crystal	method	remark	n-type SBH [eV]
monolayer PtS2 on TiTe2	ML-r2SCAN+rVV10 with HSE06 band edges	this method failed a lab check	0.79
monolayer HfS2 on Os(0001)	ML-r2SCAN+rVV10 with HSE06 band edges	this method failed a lab check	0.44
TiTe<sub>2</sub>–1L-Sb<sub>2</sub>Te<sub>3</sub> interface	ML-r2SCAN+rVV10 with HSE06 band edges	this method failed a lab check	0.39
TiSe<sub>2</sub>–1L-GeS interface	ML-r2SCAN+rVV10 with HSE06 band edges	this method failed a lab check	2.06
CuZn (110)–1L-BiOI interface	ML-r2SCAN+rVV10 with HSE06 band edges	this method failed a lab check	-0.32
Fe (110)–1L-ZrS<sub>3</sub> interface	ML-r2SCAN+rVV10 with HSE06 band edges	this method failed a lab check	0.09
monolayer SnS2 on MoSi2(110)	ML-r2SCAN+rVV10 with HSE06 band edges	this method failed a lab check	0.32
Pt (100)–1L-BiOI interface	ML-r2SCAN+rVV10 with HSE06 band edges	this method failed a lab check	-0.25
monolayer TiS3 on AuAl2(111)	ML-r2SCAN+rVV10 with HSE06 band edges	this method failed a lab check	0.13
RuO<sub>2</sub> (110)–1L-SnSe interface	ML-r2SCAN+rVV10 with HSE06 band edges	this method failed a lab check	0.99
Co (10-10)–1L-SnS<sub>2</sub> interface	ML-r2SCAN+rVV10 with HSE06 band edges	this method failed a lab check	0.72
ZrC (100)–1L-GaS interface	ML-r2SCAN+rVV10 with HSE06 band edges	this method failed a lab check	0.35
Au (110)–1L-HfSe<sub>2</sub> interface	ML-r2SCAN+rVV10 with HSE06 band edges	this method failed a lab check	0.23
NiTe<sub>2</sub>–1L-PtTe<sub>2</sub> interface	ML-r2SCAN+rVV10 with HSE06 band edges	this method failed a lab check	0.63
Ni (100)–1L-ZrNCl interface	ML-r2SCAN+rVV10 with HSE06 band edges	this method failed a lab check	0.06
AuAl<sub>2</sub> (111)–1L-GaTe interface	ML-r2SCAN+rVV10 with HSE06 band edges	this method failed a lab check	0.56
Co (10-10)–1L-phosphorene interface	ML-r2SCAN+rVV10 with HSE06 band edges	this method failed a lab check	0.61
monolayer h-BN on Cu3Au(111)	ML-r2SCAN+rVV10 with HSE06 band edges	this method failed a lab check	3.27
Pd (111)–1L-PbI<sub>2</sub> interface	ML-r2SCAN+rVV10 with HSE06 band edges	this method failed a lab check	0.66
Pb (111)–1L-BiOBr interface	ML-r2SCAN+rVV10 with HSE06 band edges	this method failed a lab check	-0.43
Pb (100)–1L-GaS interface	ML-r2SCAN+rVV10 with HSE06 band edges	this method failed a lab check	0.48
Cu (111)–1L-WSe<sub>2</sub> interface	ML-r2SCAN+rVV10 with HSE06 band edges	this method failed a lab check	0.65
As (0001)–1L-α-In<sub>2</sub>Se<sub>3</sub> (octahedral In down) interface	ML-r2SCAN+rVV10 with HSE06 band edges	this method failed a lab check	-0.32
CoSi<sub>2</sub> (111)–1L-GeS interface	ML-r2SCAN+rVV10 with HSE06 band edges	this method failed a lab check	1.29
VSe<sub>2</sub>–1L-MoSSe (Se side down) interface	ML-r2SCAN+rVV10 with HSE06 band edges	this method failed a lab check	1.45
Ni (111)–1L-MoSi<sub>2</sub>N<sub>4</sub> interface	ML-r2SCAN+rVV10 with HSE06 band edges	this method failed a lab check	0.23
CoSi<sub>2</sub> (111)–1L-phosphorene interface	ML-r2SCAN+rVV10 with HSE06 band edges	this method failed a lab check	0.56
IrTe<sub>2</sub>–1L-WSe<sub>2</sub> interface	ML-r2SCAN+rVV10 with HSE06 band edges	this method failed a lab check	1.24
ZrSiTe–1L-BiOI interface	ML-r2SCAN+rVV10 with HSE06 band edges	this method failed a lab check	0.10
Co (0001)–1L-HfSe<sub>2</sub> interface	ML-r2SCAN+rVV10 with HSE06 band edges	this method failed a lab check	0.20
Pd (111)–1L-HfSe<sub>2</sub> interface	ML-r2SCAN+rVV10 with HSE06 band edges	this method failed a lab check	0.40
graphite–1L-SnS interface	ML-r2SCAN+rVV10 with HSE06 band edges	this method failed a lab check	1.65